# Output of a DFT surrogate for known or invented materials (not simulated directly)

ML-r2SCAN run on C16H18ClN3O (P-1), (100) surface, from the bulk band edges finished: ionization potential = 5.48 eV
ML-HSE06 run on KSiF6 (R-3), (01-12) surface, from the bulk band edges finished: ionization potential = 10.91 eV
ML-HSE06 run on SrGa2(As2O7)2 (P-1), (112) surface, from the bulk band edges finished: ionization potential = 9.55 eV
ML-r2SCAN run on HgZn3Se2S2 (C2), (100) surface, from the bulk band edges finished: ionization potential = 5.83 eV